Estimated by a model fitted to DFT

wurtzite gallium(III) nitride (space group P6$_3$mc), diffusion of nitrogen-site chlorine via nitrogen vacancies, q=+3 | surrogate HSE06 hybrid DFT | migration barrier 4.05 eV
α-quartz silicon dioxide, substitutional germanium on the silicon site neighboring an interstitial lithium atom ($\mathrm{Ge_{Si}}$–$\mathrm{Li_{i}}$) | ML-predicted HSE06 hybrid DFT (remark: shallow levels aren't counted) | transition level above valence band (+1/-1) 5.45 eV
hafnium orthosilicate (HfSiO$_4$) (space group I4$_1$/amd), substitutional beryllium on the hafnium site neighboring a hafnium-on-oxygen antisite defect ($\mathrm{Be_{Hf}}$–$\mathrm{Hf_{O}}$) | ML-predicted HSE06 hybrid DFT | binding energy (positive if they attract) (Be_Hf(-2) + Hf_O(+6) → Be_Hf–Hf_O(+4)) 5.54 eV
IGZO (InGaZnO$_4$) (space group P2/m), substitutional rhenium on the zinc site neighboring substitutional tin on the gallium site ($\mathrm{Re_{Zn}}$–$\mathrm{Sn_{Ga}}$), an ordered alloy | surrogate HSE06 hybrid DFT (remark: shallow levels aren't counted) | transition level above valence band (+2/+1) 2.97 eV